Estimates, from a fitted model

For each compound: ML-estimated in-plane lattice constant [Angstrom]; ML-estimated shear modulus G [GPa]
R-3m CuAl0.6V0.4O2 is 3.03, 71
P-62m SrBiPd is 6.28, 24
P2_13 Ge0.92Pb0.08Rh1.08 is 6.09, 65
F-43m MgSbAu is 6.4, 26
P6_3/mmc Nb2MgC is 3.08, 90
P-3m1 Tm2S2(CN2) is 4.38, 27
Ia-3d Cs3Rb3Al2F12 is 10.1, 16
F-43m Tm4RhCd is 13.7, 31